# Predictions of a model fitted to DFT for real and hypothetical materials

formula & theory & remark & threshold shift [V] \\
\hline
amorphous SiO$_2$/HfO$_2$ interface with 3.6×10¹⁴ cations per cm² (50% Ba, 50% Sm) added as an oxide layer & ML-r²SCAN & a learned potential made the glass; this method failed a lab check; the HfO2 is largely crystalline & -1.00 \\
stack with a mixed oxide of rubidium (75%) and niobium (25%) between amorphous SiO$_2$ and amorphous HfO$_2$ & ML-r²SCAN & a learned potential made the glass; this method failed a lab check; the HfO2 is largely crystalline & -1.65 \\
amorphous SiO$_2$/HfO$_2$ interface with 3.6×10¹⁴ cations per cm² (50% Li, 50% Yb) added as an oxide layer & ML-r²SCAN & a learned potential made the glass; this method failed a lab check; the HfO2 is largely crystalline & -0.65 \\
amorphous SiO2/HfO2 with an oxide layer of 75% Mo and 25% Ce & ML-r²SCAN & a learned potential made the glass; this method failed a lab check; the HfO2 is largely crystalline & -0.40 \\
amorphous SiO2/HfO2 with an oxide layer of 75% Ag and 25% Gd & ML-r²SCAN & a learned potential made the glass; this method failed a lab check; the HfO2 is largely crystalline & -0.89 \\
stack with a mixed oxide of boron (75%) and tungsten (25%) between amorphous SiO$_2$ and amorphous HfO$_2$ & ML-r²SCAN & a learned potential made the glass; this method failed a lab check; the HfO2 is largely crystalline & -0.20 \\
stack with a mixed oxide of vanadium (50%) and tungsten (50%) between amorphous SiO$_2$ and amorphous HfO$_2$ & ML-r²SCAN & a learned potential made the glass; this method failed a lab check; the HfO2 is largely crystalline & -0.22 \\
amorphous SiO2/HfO2 with an oxide layer of 50% Tc and 50% Zr & ML-r²SCAN & a learned potential made the glass; this method failed a lab check; the HfO2 is largely crystalline & -0.20 \\
amorphous SiO2/HfO2 with an oxide layer of 50% Al and 50% Zr, at 10.9×10¹⁴ cations/cm² & ML-r²SCAN & a learned potential made the glass; this method failed a lab check; the HfO2 is largely crystalline & 0.04 \\
amorphous SiO2/HfO2 with an oxide layer of 50% Al and 50% B & ML-r²SCAN & a learned potential made the glass; this method failed a lab check; the HfO2 is largely crystalline & 0.03 \\
amorphous SiO2/HfO2 with an oxide layer of 50% Ti and 50% Y & ML-r²SCAN & a learned potential made the glass; this method failed a lab check; the HfO2 is largely crystalline & -0.18 \\
stack with a mixed oxide of thallium (75%) and gallium (25%) between amorphous SiO$_2$ and amorphous HfO$_2$ & ML-r²SCAN & a learned potential made the glass; this method failed a lab check; the HfO2 is largely crystalline & -1.04 \\
amorphous SiO2/HfO2 with an oxide layer of Te & ML-r²SCAN & a learned potential made the glass; this method failed a lab check; the HfO2 is largely crystalline & -0.91 \\
stack with a mixed oxide of rubidium (50%) and yttrium (50%) between amorphous SiO$_2$ and amorphous HfO$_2$ & ML-r²SCAN & a learned potential made the glass; this method failed a lab check; the HfO2 is largely crystalline & -1.26 \\
stack with a mixed oxide of gadolinium (75%) and magnesium (25%) between amorphous SiO$_2$ and amorphous HfO$_2$ & ML-r²SCAN & a learned potential made the glass; this method failed a lab check; the HfO2 is largely crystalline & -0.44 \\
stack with a mixed oxide of uranium (50%) and terbium (50%) between amorphous SiO$_2$ and amorphous HfO$_2$ & ML-r²SCAN & a learned potential made the glass; this method failed a lab check; the HfO2 is largely crystalline & -0.21 \\
stack with a mixed oxide of yttrium (75%) and tungsten (25%) between amorphous SiO$_2$ and amorphous HfO$_2$ & ML-r²SCAN & a learned potential made the glass; this method failed a lab check; the HfO2 is largely crystalline & -0.30 \\
stack with a mixed oxide of promethium (50%) and tellurium (50%) between amorphous SiO$_2$ and amorphous HfO$_2$ & ML-r²SCAN & a learned potential made the glass; this method failed a lab check; the HfO2 is largely crystalline & -0.56 \\
amorphous SiO2/HfO2 with an oxide layer of 75% Ac and 25% Li & ML-r²SCAN & a learned potential made the glass; this method failed a lab check; the HfO2 is largely crystalline & -0.70 \\
stack with a mixed oxide of dysprosium (75%) and zirconium (25%) between amorphous SiO$_2$ and amorphous HfO$_2$ & ML-r²SCAN & a learned potential made the glass; this method failed a lab check; the HfO2 is largely crystalline & -0.31 \\
stack with a mixed oxide of terbium (50%) and thulium (50%) between amorphous SiO$_2$ and amorphous HfO$_2$ & ML-r²SCAN & a learned potential made the glass; this method failed a lab check; the HfO2 is largely crystalline & -0.33 \\
stack with a mixed oxide of lead (50%) and scandium (50%) between amorphous SiO$_2$ and amorphous HfO$_2$ & ML-r²SCAN & a learned potential made the glass; this method failed a lab check; the HfO2 is largely crystalline & -0.57 \\
stack with a mixed oxide of bismuth (75%) and rubidium (25%) between amorphous SiO$_2$ and amorphous HfO$_2$ & ML-r²SCAN & a learned potential made the glass; this method failed a lab check; the HfO2 is largely crystalline & -1.17 \\
amorphous SiO2/HfO2 with an oxide layer of 75% Po and 25% Sc & ML-r²SCAN & a learned potential made the glass; this method failed a lab check; the HfO2 is largely crystalline & -0.78 \\
amorphous SiO2/HfO2 with an oxide layer of 75% Ag and 25% Al & ML-r²SCAN & a learned potential made the glass; this method failed a lab check; the HfO2 is largely crystalline & -0.80 \\
stack with a mixed oxide of calcium (50%) and scandium (50%) between amorphous SiO$_2$ and amorphous HfO$_2$ & ML-r²SCAN & a learned potential made the glass; this method failed a lab check; the HfO2 is largely crystalline & -0.52 \\
stack with a mixed oxide of molybdenum (75%) and boron (25%) between amorphous SiO$_2$ and amorphous HfO$_2$ & ML-r²SCAN & a learned potential made the glass; this method failed a lab check; the HfO2 is largely crystalline & -0.23 \\
amorphous SiO2/HfO2 with an oxide layer of 50% Tb and 50% La & ML-r²SCAN & a learned potential made the glass; this method failed a lab check; the HfO2 is largely crystalline & -0.54 \\
amorphous SiO$_2$/HfO$_2$ with a dipole layer of Sn oxide (3.6×10¹⁴ cations/cm²) & ML-r²SCAN & a learned potential made the glass; this method failed a lab check; the HfO2 is largely crystalline & -0.02 \\
stack with a mixed oxide of gadolinium (50%) and tungsten (50%) between amorphous SiO$_2$ and amorphous HfO$_2$ & ML-r²SCAN & a learned potential made the glass; this method failed a lab check; the HfO2 is largely crystalline & -0.25 \\
amorphous SiO2/HfO2 with an oxide layer of 75% Sn and 25% B & ML-r²SCAN & a learned potential made the glass; this method failed a lab check; the HfO2 is largely crystalline & -0.04 \\
stack with a mixed oxide of uranium (75%) and tellurium (25%) between amorphous SiO$_2$ and amorphous HfO$_2$ & ML-r²SCAN & a learned potential made the glass; this method failed a lab check; the HfO2 is largely crystalline & -0.39 \\